A fitted model's guesses for real and hypothetical materials (not first-principles results)

ML-r2SCAN gives the (110) surface of La3Au3Sb4 (space group I-43d) (from the bulk band edges) an IP of 4.76 eV.
ML-r2SCAN+rVV10 predicts that the C<sub>17</sub>H<sub>17</sub>BrO<sub>5</sub> (10-1) surface (space group P2<sub>1</sub>, no. 4) (from the bulk band edges) has an IP of 5.69 eV.
ML-HSE06 gives the (001) surface of Cd3Si2O7 (space group I4/mmm) (from the bulk band edges) an IP of 5.87 eV.
ML-r2SCAN predicts that the AuAsP (001) surface (space group C2, no. 5) (from the bulk band edges) has an IP of 4.97 eV.